- SbCo4Pt [F-43m]: ML-DFT (r2SCAN) interband ε2 (0.75 eV) 57
- BaZn2Ga3 [P6/mmm]: ML-DFT (r2SCAN) interband ε2 (0.75 eV) 41.7
- NaHgAs [P63/mmc]: ML-r2SCAN+rVV10 interband ε2 (0.75 eV) 10.0
- Ti4Pd4Zn [I4/mmm]: ML-DFT (r2SCAN) interband ε2 (0.75 eV) 52